At the ML-r2SCAN meta-GGA level, BaMoS4 [P4/nbm, tetragonal] shows a hole effective mass of 1.5 m0.

At the ML-r2SCAN meta-GGA level, SrTiSeO6 [P3m1, trigonal] shows a hole effective mass of 5 m0.